Formula; Symmetry; Method; Hole density of states mass [m_e]
Mg3Y2Si3O12; Ia-3d; ML-DFT-r2SCAN; 8.3
ULa₂LiSe₆; P2₁/c, No. 14; ML-DFT-r2SCAN; 8.2
RhCs₄F₇; F4̄3m, No. 216; ML-DFT-r2SCAN; 44
C₁₄H₆I₂CuN₂O₈; P1̄, No. 2; ML-r2SCAN+rVV10; 8.9
TcRb₆AsBr₅Cl₂; P4/n, No. 85; ML-r2SCAN+rVV10; 10.3
ZrCaBa₃S₆; R3̄c, No. 167; ML-r2SCAN+rVV10; 3.63
Sr2CaGa2Cu2Te4O20; P1; ML-DFT-r2SCAN; 8.5
MoPtF₆; P1̄, No. 2; ML-DFT-r2SCAN; 6.3
Cr₅Ba₅O₁₄; C2/m, No. 12; ML-r2SCAN+U; 9.3
ZnO₂; P4₂/mnm, No. 136; ML-r2SCAN+U; 2.19
Mo14H6F8Si; C2/c; ML-r2SCAN+rVV10; 5.0
BeYCsS₃; Cmcm, No. 63; ML-DFT-r2SCAN; 2.10